# Output of a DFT surrogate for materials that may not exist (not first-principles results)

[ML-r²SCAN+U and HSE06] CoMgY2O6 [P21/c]: low-frequency dielectric constant = 15.8
[ML-r²SCAN+rVV10] Mn2Li2AsP [P-6m2]: hole eff. mass = 0.65 m0
[ML-r²SCAN with HSE06 band edges] scandia [Ia-3], point defect F(O), under the most favorable growth conditions for the defect (remark: further charges may be stable): E_form (EF at midgap) = -1.57 eV
[ML-DFT-r2SCAN] WVTiB6 [P-6m2]: incompressibility = 294 GPa
[ML-r²SCAN+rVV10] GaBa3As3 (001) [Cmce]: IP = 2.99 eV
[ML-DFT-r2SCAN] Ir5RhMg2B2 [P4/mbm]: shear modulus G = 111 GPa
[ML-r²SCAN+rVV10 with HSE06 band edges] hexagonal MoN(10-10)/tetragonal Cu2ZnGeSe4(101) interface (remark: this method failed a lab check): Schottky barrier Φn = 0.08 eV
[ML-DFT-r2SCAN] Co2Y3 (20-3) [C2/m]: WF = 2.92 eV